Learned estimates of DFT results for known or invented materials.

## Ca12CuSn3 (space group Pmmm)
ML-r²SCAN results
D(EF): 0.441 per eV per atom

## Ca2Pt3Rh (space group No. 63)
ML-r²SCAN results
D(EF): 0.525 per eV per atom